rhombohedral Mn3PdO8 [R-3m, no. 166]
functional: ML-r²SCAN+U+rVV10
largest phonon band gap: 13 1/cm

monoclinic CrSc2Te6 [C2/m, no. 12]
functional: ML-r²SCAN+rVV10
maximum local spin magnetic moment μ_spin within a sphere: 3.15 μB